Estimated by a model fitted to DFT

{"compound": "Ce (001) on top of SiC (110) (zinc blende type)", "method": "ML-predicted r2SCAN+rVV10", "remark": "this method failed its lab check", "work of separation [J/m²]": 3.2}
{"compound": "F-43m ZnSe(110) on Pnma Sb2Se3(100)", "method": "ML-predicted r2SCAN+rVV10", "work of separation [J/m²]": 0.29}
{"compound": "Ru2B3 (10-12)/LaMg (100) stack", "method": "ML-predicted r2SCAN+rVV10", "work of separation [J/m²]": 3.56}
{"compound": "P63/mmc Ti3SiC2(10-12) on Fm-3m LaSe(100)", "method": "ML-predicted r2SCAN+rVV10", "work of separation [J/m²]": 1.61}
{"compound": "ZrTe (10-11)/ZnSiO3 (100) stack", "method": "ML-predicted r2SCAN+rVV10", "remark": "this method failed a lab check: work of separation", "work of separation [J/m²]": 1.84}
{"compound": "La3TaO7 (100)/La2Sn2O7 (100) stack", "method": "ML-predicted r2SCAN+rVV10", "work of separation [J/m²]": 3.54}
{"compound": "BaAg5 (0001)/PbBrF (001) stack", "method": "ML-predicted r2SCAN+rVV10", "remark": "this method failed a lab check: work of separation", "work of separation [J/m²]": 0.44}
{"compound": "PtGe (001)/Ti3Al (10-10) stack", "method": "ML-predicted r2SCAN+rVV10", "work of separation [J/m²]": 3.43}
{"compound": "BaHCl (001)/AcOCl (001) stack", "method": "ML-predicted r2SCAN+rVV10", "work of separation [J/m²]": 0.61}
{"compound": "IrO2 (110)/cubic ZnS (110) stack", "method": "ML-predicted r2SCAN+rVV10", "remark": "this method failed a lab check: work of separation", "work of separation [J/m²]": 1.23}
{"compound": "Mn3Ga (001)/Ba2PdF6 (100) stack", "method": "ML-predicted r2SCAN+rVV10", "remark": "this method failed a lab check: work of separation", "work of separation [J/m²]": 1.28}
{"compound": "fcc Co (110)/V3Sb (110) stack", "method": "ML-predicted r2SCAN+rVV10", "work of separation [J/m²]": 5.49}
{"compound": "Nb3Te (100)/Cu3Al (001) stack", "method": "ML-predicted r2SCAN+rVV10", "work of separation [J/m²]": 3.03}
{"compound": "PrH2 (111)/NbP (001) stack", "method": "ML-predicted r2SCAN+rVV10", "work of separation [J/m²]": 2.57}
{"compound": "C2/m CoGe(110) on P-1 Nb2Se9(001)", "method": "ML-predicted r2SCAN+rVV10", "remark": "this method failed a lab check: work of separation", "work of separation [J/m²]": 1.25}
{"compound": "cubic TaN (100)/KErTe2 (10-14) stack", "method": "ML-predicted r2SCAN+rVV10", "remark": "this method failed a lab check: work of separation", "work of separation [J/m²]": 0.99}